crystal & method & remark & volumetric mass density [g/cm^3] \\
\hline
amorphous SiGaSrON (22.7 at.% Si, 8.6 at.% Ga, 7.8 at.% Sr, 50.5 at.% O and 10.4 at.% N) & ML-r2SCAN+rVV10 & a learned potential made the glass & 3.42 \\
amorphous silicon potassium phosphorus oxide (Si0.69K0.21P0.1O1.735) & ML-r2SCAN+rVV10 & a learned potential made the glass & 2.25 \\
amorphous Ti42Sn35Al23 oxynitride with 50% N & ML-r2SCAN+rVV10 & a learned potential made the glass & 4.95 \\
amorphous Hf46Nb30Si24 oxide & ML-r2SCAN+rVV10 & a learned potential made the glass & 5.92 \\
amorphous SiYON (30.6 at.% Si, 8.1 at.% Y, 36.7 at.% O and 24.5 at.% N) & ML-r2SCAN+rVV10 & a learned potential made the glass & 3.31 \\
amorphous Te-As-P (16 at.% As and 9 at.% P, balance Te) & ML-r2SCAN+rVV10 & a learned potential made the glass & 5.41 \\
silicon magnesium hafnium boron oxide glass (Mg/(Si+Mg+Hf+B) = 0.18, Hf/(Si+Mg+Hf+B) = 0.04, B/(Si+Mg+Hf+B) = 0.04) & ML-r2SCAN+rVV10 & a learned potential made the glass & 2.64 \\
amorphous tantalum barium oxide (Ta0.74Ba0.26O2.11) & ML-r2SCAN+rVV10 & a learned potential made the glass & 7.13 \\